# A fitted model's guesses for real and hypothetical materials (not first-principles results)

When SnGe₃Te₄ (R3m, rhombohedral) is calculated with ML-HSE06 with spin–orbit coupling, the me* is 0.19 mₑ.